Machine-learning estimates, not calculations

alpha-quartz silica (space group P3221), Sb_Si–F_O center by surrogate HSE06 -> E_bind (energy cost of separating the pair) for F_O⁻¹ + Sb_Si⁻¹ -> (F_O-Sb_Si)⁻² 0.93 eV
monoclinic hafnium oxide, Nb_Hf–Nb_Hf center by surrogate HSE06 -> E_bind (energy cost of separating the pair) for Nb_Hf⁰ + Nb_Hf⁺¹ -> (Nb_Hf-Nb_Hf)⁺¹ 0.11 eV